{"formula": "cubic RbK3Ca4Br12", "sg": "Im-3, cubic", "xc": "ML-r2SCAN+rVV10", "average electron effective mass [m_0]": 0.38}
{"formula": "monoclinic MgFe2Br8", "sg": "C2/m, monoclinic", "xc": "ML-r2SCAN+U+rVV10", "average electron effective mass [m_0]": 16.9}
{"formula": "Cs3RbCd2H8", "sg": "P-3m1", "xc": "ML-r2SCAN", "average electron effective mass [m_0]": 0.57}
{"formula": "SrAu4P6", "sg": "C2/c", "xc": "ML-r2SCAN", "average electron effective mass [m_0]": 0.272}
{"formula": "triclinic C18H18N8NiS2", "sg": "P-1, triclinic", "xc": "ML-r2SCAN+rVV10", "average electron effective mass [m_0]": 7.9}
{"formula": "orthorhombic CsNiFeF6", "sg": "Imma, orthorhombic", "xc": "ML-r2SCAN+U", "average electron effective mass [m_0]": 11.1}
{"formula": "C16H13ClO2", "sg": "P21", "xc": "ML-r2SCAN+rVV10", "average electron effective mass [m_0]": 7.1}
{"formula": "CaBeHf2N4", "sg": "Cmcm", "xc": "ML-r2SCAN", "average electron effective mass [m_0]": 0.48}
{"formula": "Rb2Ca2O3", "sg": "C2/m", "xc": "ML-r2SCAN+rVV10", "average electron effective mass [m_0]": 0.47}
{"formula": "hexagonal Cs3TeSe", "sg": "P-6, hexagonal", "xc": "ML-r2SCAN+rVV10", "average electron effective mass [m_0]": 0.50}
{"formula": "hexagonal YBe3As3", "sg": "P63/mmc, hexagonal", "xc": "ML-r2SCAN", "average electron effective mass [m_0]": 0.39}
{"formula": "rhombohedral ZrNi2WO6", "sg": "R3, rhombohedral", "xc": "ML-r2SCAN+U", "average electron effective mass [m_0]": 5.3}
{"formula": "monoclinic VO2F", "sg": "C2, monoclinic", "xc": "ML-HSE06 with spin-orbit coupling where it matters, over all directions", "average electron effective mass [m_0]": 1.68}
{"formula": "monoclinic BaSr3SiP4", "sg": "P21, monoclinic", "xc": "ML-r2SCAN+rVV10", "average electron effective mass [m_0]": 0.65}
{"formula": "orthorhombic ErSiCl3", "sg": "Pnma, orthorhombic", "xc": "ML-r2SCAN+U", "average electron effective mass [m_0]": 0.92}
{"formula": "monoclinic Y2OTeF2", "sg": "P21, monoclinic", "xc": "ML-r2SCAN", "average electron effective mass [m_0]": 2.21}